Within an ML model of a dielectric-dependent hybrid+SOC, the CaSnO₃–Ba₀.₅Ca₀.₅SnO₃ heterointerface on PbZr₀.₂₅Hf₀.₇₅O₃(001) (remark: this method failed a lab check) is found to have a VBM of CaSnO₃ relative to Ba₀.₅Ca₀.₅SnO₃ of 0.02 eV.
LaAl0.5Sc0.5O3/KNb0.25Sb0.75O3 on SrTiO3(001) was studied in an ML model of a dielectric-dependent hybrid+SOC (remark: this method failed a lab check), where its VBM of LaAl₀.₅Sc₀.₅O₃ relative to KNb₀.₂₅Sb₀.₇₅O₃ equals 0.51 eV.
Within an ML model of a dielectric-dependent hybrid+SOC, the β-Ga₂O₃–β-(Al₀.₇₅Ga₀.₂₅)₂O₃ heterointerface on β-Al₀.₇₅Ga₁.₂₅O₃(2̄01) (remark: this method failed a lab check) is found to have a VBM of β-Ga₂O₃ relative to β-Al₁.₅Ga₀.₅O₃ of 0.41 eV.
the β-(In₀.₁₂₅Ga₀.₈₇₅)₂O₃–β-AlIn₀.₅Ga₀.₅O₃ heterointerface on β-Al₀.₂₅In₀.₂₅Ga₁.₅O₃(2̄01) was studied in an ML model of a dielectric-dependent hybrid+SOC (remark: this method failed a lab check), where its VBM of β-In₀.₂₅Ga₁.₇₅O₃ relative to β-AlIn₀.₅Ga₀.₅O₃ equals -0.07 eV.
the SrHf₀.₇₅Sn₀.₂₅O₃–BaSn₀.₅Ge₀.₅O₃ heterointerface on SrSnO₃(001) was studied in an ML model of a dielectric-dependent hybrid+SOC (remark: this method failed a lab check), where its VBM of SrHf₀.₇₅Sn₀.₂₅O₃ relative to BaSn₀.₅Ge₀.₅O₃ equals -0.37 eV.
Within an ML model of a dielectric-dependent hybrid+SOC, the LaSc₀.₇₅Lu₀.₂₅O₃–SrSn₀.₂₅Ti₀.₇₅O₃ heterointerface on PbZr₀.₅Hf₀.₅O₃(001) (remark: this method failed a lab check) is found to have a VBM of LaSc₀.₇₅Lu₀.₂₅O₃ relative to SrSn₀.₂₅Ti₀.₇₅O₃ of -0.01 eV.
the β-(Al₀.₇₅In₀.₂₅)₂O₃–β-AlIn₀.₂₅Ga₀.₇₅O₃ heterointerface on β-In₀.₅Ga₁.₅O₃(001) was studied in an ML model of a dielectric-dependent hybrid+SOC (remark: this method failed a lab check), where its VBM of β-Al₁.₅In₀.₅O₃ relative to β-AlIn₀.₂₅Ga₀.₇₅O₃ equals -0.17 eV.
Within an ML model of a dielectric-dependent hybrid+SOC, the SrSn₀.₂₅Ti₀.₇₅O₃–SrHfO₃ heterointerface on KTaO₃(001) (remark: this method failed a lab check) is found to have a VBM of SrSn₀.₂₅Ti₀.₇₅O₃ relative to SrHfO₃ of 0.51 eV.
the β-(Al₀.₃₇₅Ga₀.₆₂₅)₂O₃–β-Al₀.₇₅In₀.₂₅GaO₃ heterointerface on β-Ga₂O₃(010) was studied in an ML model of a dielectric-dependent hybrid+SOC (remark: this method failed a lab check), where its VBM of β-Al₀.₇₅Ga₁.₂₅O₃ relative to β-Al₀.₇₅In₀.₂₅GaO₃ equals 0.00 eV.
Within an ML model of a dielectric-dependent hybrid+SOC, the β-Al₁.₂₅In₀.₅Ga₀.₂₅O₃–β-(Al₀.₂₅Ga₀.₇₅)₂O₃ heterointerface on β-AlIn₀.₂₅Lu₀.₇₅O₃(2̄01) (remark: this method failed a lab check) is found to have a VBM of β-Al₁.₂₅In₀.₅Ga₀.₂₅O₃ relative to β-Al₀.₅Ga₁.₅O₃ of 0.06 eV.
the β-(Al₀.₁₂₅Ga₀.₈₇₅)₂O₃–β-Al₁.₂₅In₀.₂₅Ga₀.₅O₃ heterointerface on β-Al₁.₅In₀.₅O₃(010) was studied in an ML model of a dielectric-dependent hybrid+SOC (remark: this method failed a lab check), where its VBM of β-Al₀.₂₅Ga₁.₇₅O₃ relative to β-Al₁.₂₅In₀.₂₅Ga₀.₅O₃ equals 0.19 eV.
the AgTa₀.₂₅Nb₀.₇₅O₃–SrHfO₃ heterointerface on Ba₀.₅Pb₀.₅TiO₃(001) was studied in an ML model of a dielectric-dependent hybrid+SOC (remark: this method failed a lab check), where its VBM of AgTa₀.₂₅Nb₀.₇₅O₃ relative to SrHfO₃ equals 1.15 eV.